Surrogate-model predictions

Compound; Space group; System; Method; Remark; Result
hexagonal boron nitride; -; Al hopping between interstitial positions, charge state -1; ML-estimated HSE06; -; migration barrier 0.39 eV
α-quartz silicon(IV) oxide; -; V(Si)-F(i); estimated HSE06; shallow levels aren't counted; (-5/-3) CTL above the VBM 6.27 eV
tetragonal zirconium(IV) oxide; -; migration of the As(Zr)–V(Zr) pair, charge state -3; surrogate r²SCAN; -; migration barrier 3.04 eV
beta-trisilicon tetranitride; -; Ga(N)-P(Si); ML-estimated HSE06; -; binding energy E_b (positive means attraction) for Ga(N)^-2 + P(Si)^-1 ⇌ (Ga(N)–P(Si))^-3 2.01 eV
hafnium zirconate (HfZrO4); #7; Cu(i)-N(i), an ordered alloy; ML-predicted HSE06; shallow levels aren't counted; (+1/+2) CTL above the VBM 2.36 eV
InP; F-43m; Ru migration by the interstitial mechanism, zinc-blende, charge +1; estimated HSE06; -; migration barrier 0.96 eV
β-gallium sesquioxide; #12; Zr(Ga)-Li(i); surrogate HSE06; -; binding energy E_b (positive means attraction) for E_F at midgap -0.39 eV
germanium (Ge); -; In(Ge)-Se(Ge); ML-estimated HSE06; -; binding energy E_b (positive means attraction) for E_F at the VBM 1.11 eV
bixbyite In2O3; Ia-3; Cu on In's site next to a vacancy of O; ML-predicted HSE06; shallow levels aren't counted; (0/+1) CTL above the VBM 1.09 eV
wurtzite ZnO; P63mc; As on O's site next to interstitial N; surrogate HSE06; shallow levels aren't counted; (0/+1) CTL above the VBM 1.37 eV
rhombohedral lanthanum aluminium oxide; #167; Sb(La)-Zn(La); surrogate HSE06; shallow levels aren't counted; (+2/+3) CTL above the VBM 0.21 eV
hafnium(IV) oxide (HfO2); #29; Na(Hf)-P(O); ML-estimated HSE06; -; binding energy E_b (positive means attraction) for Na(Hf)^-3 + P(O)^+5 ⇌ (Na(Hf)–P(O))^+2 4.13 eV
zinc monoselenide (ZnSe); -; Li(Zn)-Sn(Zn); ML-estimated HSE06; -; binding energy E_b (positive means attraction) for Li(Zn)^-1 + Sn(Zn)^0 ⇌ (Li(Zn)–Sn(Zn))^-1 0.13 eV
gallium(III) antimonide (GaSb); -; migration of the Sr(Ga)–V(Ga) pair, charge state -4; ML-predicted r²SCAN; -; migration barrier 2.23 eV
diamond cubic Si; Fd-3m; interstitial Mn next to interstitial vanadium (V, which isn't a vacancy); estimated HSE06; shallow levels aren't counted; (+1/+2) CTL above the VBM 0.49 eV
α-SnO; P4/nmm; La on Sn's site next to interstitial Na; ML-predicted HSE06; -; binding energy E_b (positive means attraction) for La(Sn)^-1 + Na(i)^+1 ⇌ (La(Sn)–Na(i))^0 0.4 eV
indium gallium zinc oxide (InGaZnO4); #10; Na(Ga)-F(i), an ordered alloy; ML-estimated HSE06; shallow levels aren't counted; (-2/-1) CTL above the VBM 1.39 eV
zinc telluride (ZnTe); -; Si(Zn)-Be(i); estimated HSE06; -; binding energy E_b (positive means attraction) for neutral pair from neutral constituents 1.04 eV
AlAs; F-43m; Au migration by the interstitial mechanism, zinc-blende, charge -1; ML-estimated r²SCAN; -; migration barrier 0.72 eV
4H-carborundum; -; C(i)-Cu(i); ML-estimated HSE06; -; binding energy E_b (positive means attraction) for C(i)^-1 + Cu(i)^0 ⇌ (C(i)–Cu(i))^-1 2.56 eV
fluorite calcium difluoride; -; N(i)-Na(i); ML-estimated HSE06; -; binding energy E_b (positive means attraction) for N(i)^+1 + Na(i)^+1 ⇌ (N(i)–Na(i))^+2 -0.23 eV
zinc blende SiGe; -; V(Ge)-Li(i), an ordered alloy; estimated HSE06; shallow levels aren't counted; (-2/-1) CTL above the VBM 0.74 eV
diamond (carbon); -; Nb(C)-Na(i); estimated HSE06; -; binding energy E_b (positive means attraction) for E_F at the CBM 2.35 eV
wurtzite GaN; P63mc; Mg on Ga's site next to a vacancy of N; surrogate HSE06; -; binding energy E_b (positive means attraction) for Mg(Ga)^-1 + V(N)^+3 ⇌ (Mg(Ga)–V(N))^+2 1.63 eV
metallic silver (Ag); -; migration of the Ca(Ag)–V(Ag) pair; ML-r²SCAN; -; migration barrier 0.83 eV
HfSiO4; I41/amd; Cd migration by the interstitial mechanism, zircon-type, charge +1; ML-predicted HSE06; -; migration barrier 0.18 eV
θ-aluminum(III) oxide; -; Si(Al)-Ti(Al); ML-estimated HSE06; -; binding energy E_b (positive means attraction) for Si(Al)^+1 + Ti(Al)^-1 ⇌ (Si(Al)–Ti(Al))^0 0.74 eV
magnesium monoxide (MgO); -; Li at the Mg position neighboring a vanadium interstitial defect; surrogate HSE06; shallow levels aren't counted; (-1/0) CTL above the VBM 6.08 eV
disilicon dinitride oxide (Si2N2O); #36; Be(Si)-H(i); ML-estimated HSE06; -; binding energy E_b (positive means attraction) for neutral pair from neutral constituents 5.35 eV
hexagonal La2O3; P-3m1; Lu on La's site next to interstitial H; ML-predicted HSE06; -; binding energy E_b (positive means attraction) for Lu(La)^0 + H(i)^+1 ⇌ (Lu(La)–H(i))^+1 0.25 eV
aluminium nitride (AlN); -; Mn(Al)-H(i); ML-HSE06; -; binding energy E_b (positive means attraction) for Mn(Al)^-1 + H(i)^+1 ⇌ (Mn(Al)–H(i))^0 1.31 eV
rhombohedral yttrium oxide fluoride; -; Mn hopping between interstitial positions, charge state +2; surrogate r²SCAN; -; migration barrier 2.04 eV